Output of a DFT surrogate for real and hypothetical materials

Within ML-DFT (r2SCAN), Pt5Ga3 on top of ZnO(0001) is found to have an interfacial energy per unit area (γ_int) of 1.0 J/m^2. Within ML-DFT (r2SCAN), PtSn2 on SiGe(110) is found to have an interfacial energy per unit area (γ_int) of 0.7 J/m^2. Sc on top of β-Ga2O3(010) was studied in ML-DFT (r2SCAN), where its interfacial energy per unit area (γ_int) equals -6.3 J/m^2. Within ML-DFT (r2SCAN), Sc5Si3 on top of GaSb(110) is found to have an interfacial energy per unit area (γ_int) of 0.1 J/m^2. Hf2Si on top of InGaAs2(110) was studied in ML-DFT (r2SCAN), where its interfacial energy per unit area (γ_int) equals 0.7 J/m^2. ScCo on InP(001) was studied in ML-DFT (r2SCAN), where its interfacial energy per unit area (γ_int) equals -0.6 J/m^2. AuCu3 on top of AlGaN2(10-10) was studied in ML-DFT (r2SCAN), where its interfacial energy per unit area (γ_int) equals 1.9 J/m^2. Sc3CoC4 on AlN(000-1) was studied in ML-DFT (r2SCAN), where its interfacial energy per unit area (γ_int) equals 1.7 J/m^2. Within ML-DFT (r2SCAN), ZrNi on top of AlAs(001) is found to have an interfacial energy per unit area (γ_int) of 0.2 J/m^2. Within ML-DFT (r2SCAN), V3B2 on InP(001) is found to have an interfacial energy per unit area (γ_int) of 0.9 J/m^2. ZrPd3 on Si(111) was studied in ML-DFT (r2SCAN), where its interfacial energy per unit area (γ_int) equals 0.6 J/m^2. Within ML-DFT (r2SCAN), V2C on top of AlGaAs2(110) is found to have an interfacial energy per unit area (γ_int) of 1.6 J/m^2. BePd on AlGaN2(10-10) was studied in ML-DFT (r2SCAN), where its interfacial energy per unit area (γ_int) equals 1.1 J/m^2. Within ML-DFT (r2SCAN), LaIr5 on top of CdTe(001) is found to have an interfacial energy per unit area (γ_int) of -0.4 J/m^2. Within ML-DFT (r2SCAN), TaPd3 on top of CdZnTe2(110) is found to have an interfacial energy per unit area (γ_int) of 0.7 J/m^2. Within ML-DFT (r2SCAN), ReSi on top of AlSb(110) is found to have an interfacial energy per unit area (γ_int) of 1.4 J/m^2. Within ML-DFT (r2SCAN), Mo3Os on GaN(000-1) is found to have an interfacial energy per unit area (γ_int) of 1.8 J/m^2. Within ML-DFT (r2SCAN), Y5Si3 on AlGaN2(10-10) is found to have an interfacial energy per unit area (γ_int) of 0.1 J/m^2. ZrNi on top of BeTe(001) was studied in ML-DFT (r2SCAN), where its interfacial energy per unit area (γ_int) equals 0.3 J/m^2. CoSn2 on top of 3C-SiC(110) was studied in ML-DFT (r2SCAN), where its interfacial energy per unit area (γ_int) equals 2.1 J/m^2. HfSi on top of InAlAs2(001) was studied in ML-DFT (r2SCAN), where its interfacial energy per unit area (γ_int) equals 0.9 J/m^2. PtGe2 on top of AlGaAs2(001) was studied in ML-DFT (r2SCAN), where its interfacial energy per unit area (γ_int) equals 0.7 J/m^2. HfRh3 on top of Si(001), with interfacial H was studied in ML-DFT (r2SCAN), where its interfacial energy per unit area (γ_int) equals -0.8 J/m^2. PdTe2 on top of ZnO(000-1) was studied in ML-DFT (r2SCAN), where its interfacial energy per unit area (γ_int) equals 1.1 J/m^2.